# Predictions of a model fitted to DFT

At the ML-r2SCAN+rVV10 level, the BaO-ended BaTiO3 (001)/CuZn (110) interface (remark: this method failed a lab check) shows a work of separation of 0.65 J/m².
At the ML-r2SCAN+rVV10 level, Pt(111) on MoSi2(101) (molybdenum disilicide structure) (remark: this method failed a lab check) shows a work of separation of 4.50 J/m².
According to ML-r2SCAN+rVV10, the LaScO3 (100)/Ru (0001) interface (remark: this method failed a lab check) has a work of separation of 1.68 J/m².
At the ML-r2SCAN+rVV10 level, the Si-ended CoSi (111)/TiAl (101) interface (remark: this method failed a lab check) shows a work of separation of 3.75 J/m².